Estimated by a model fitted to DFT

| Compound | Theory | Remark | Separation work [J/m2] |
|---|---|---|---|
| monoclinic TaON (11-1)/cubic SrSe (100) | estimated r2SCAN+rVV10 | - | 0.62 |
| hexagonal BeO (10-10)/orthorhombic La4O4Se3 (100) | estimated r2SCAN+rVV10 | - | 0.65 |
| cubic ZrRu (110)/rhombohedral KNdTe2 (0001) | estimated r2SCAN+rVV10 | this method failed a lab check: work of separation | 0.43 |
| tetragonal Pd4S (110)/orthorhombic P (010) | estimated r2SCAN+rVV10 | this method failed a lab check: work of separation | 2.36 |